{"compound": "Ba3In2O6", "space_group": "I4/mmm", "system": "S on O's site", "method": "ML-r2SCAN with HSE06 band edges", "remark": "further charges may be stable", "transition level above valence band (+1/0) [eV]": 0.6}
{"compound": "Sc₆Sr₅O₁₄", "space_group": "P2₁/c, No. 14", "system": "Li at the Sr position", "method": "ML-DFT-HSE06", "remark": "further charges may be stable", "transition level above valence band (+1/0) [eV]": 0.5}
{"compound": "hexagonal Al₂SrO₄", "space_group": "P6₃, No. 173", "system": "Sm at the Sr position", "method": "ML-r2SCAN with HSE06 band edges", "remark": "further charges may be stable; 4f levels left out", "transition level above valence band (+1/0) [eV]": 5.3}
{"compound": "C₆H₁₂O₄S", "space_group": "P2₁, No. 4", "system": "O interstitial", "method": "ML-DFT-HSE06", "remark": "further charges may be stable", "transition level above valence band (+1/0) [eV]": 0.6}
{"compound": "Mg3TeO6", "space_group": "R3", "system": "F on Te's site", "method": "ML-r2SCAN with HSE06 band edges", "remark": "further charges may be stable", "transition level above valence band (+1/0) [eV]": 1.7}
{"compound": "KCo2Se3", "space_group": "P21/m", "system": "interstitial K", "method": "ML-r2SCAN+rVV10 with HSE06 band edges", "remark": "further charges may be stable", "transition level above valence band (+1/0) [eV]": 1.2}
{"compound": "In₂₄SeS₃O₄₈", "space_group": "R3̄, No. 148", "system": "O interstitial", "method": "ML-DD-RSH-CAM", "remark": "further charges may be stable", "transition level above valence band (+1/0) [eV]": 1.6}
{"compound": "AlSbB₂O₆", "space_group": "C2, No. 5", "system": "F at the O position", "method": "ML-r2SCAN with HSE06 band edges", "remark": "further charges may be stable", "transition level above valence band (+1/0) [eV]": 3.7}